Approximate values from a learned model (not simulated directly):

KAlF4 (Cmcm), (021) surface by ML-r²SCAN+U → valence band maximum below the vacuum level 8.32 eV
potassium tetracyanothallate(III) (I4₁/a, No. 88), N_K defect by ML-r²SCAN with HSE06 band edges (remark: further charges may be stable) → (0/1-) CTL above the VBM 4.89 eV
Bi1 La3 S6 (P2₁/m, No. 11), La_S defect, at the allowed chemical potentials that minimize its formation energy by ML-r²SCAN with HSE06 band edges (remark: further charges may be stable) → defect formation energy at mid-gap 3.08 eV
MoTe₂(0001) (P6₃/mmc) grown on BaSnO₃(100) (Pm3̄m) by ML-r²SCAN+rVV10 with HSE06 band edges → valence band offset ΔEv (positive if lower in BaSnO₃) 1.33 eV